Estimated by a model fitted to DFT

When cubic GeTe (111) with a Nb$_{3}$Al$_{2}$C (100) overlayer is calculated with ML-predicted r²SCAN+rVV10 (remark: this method failed a lab check: work of separation), the work of interfacial separation is 2.16 J/m².